# Predictions of a model fitted to DFT for real and hypothetical materials (not first-principles results)

Task: estimate the ML-r2SCAN with HSE06's shift result for amorphous Te12Ca12Se44S32 (remark: a learned potential made the glass; this method failed a lab check).
Answer: predicted Eg (Tauc) 1.46 eV

Task: estimate the ML-r2SCAN+rVV10 result for TmZn(111) [Pm-3m] covered by rhombohedral Bi2Se3(0001) (remark: this method failed a lab check).
Answer: work of separation per unit area 2.80 J/m²

Q: What does ML-GW (G0W0@r2SCAN) give for La2Si2O7 (space group P21/m)?
A: The predicted bandgap is 8.21 eV.

Task: estimate the ML-DFT-r2SCAN result for tin niobate (space group R3m, no. 160).
Answer: mh 3.9 m0